Estimates for ideal, clean interfaces

| Formula | Functional | Remark | Work of separation W_sep [J/m^2] |
|---|---|---|---|
| orthorhombic MgSiN2 (010) covered by α-Ti3SiC2 (0001) | estimated r2SCAN+rVV10 | this method failed a lab check: work of separation | 3.15 |